Machine-learning estimates, not calculations

| formula | case | theory | diffusion barrier [eV] |
|---|---|---|---|
| HfO2 | N in interstitial configuration carrying total charge -3, monoclinic | ML-r2SCAN | 2.34 |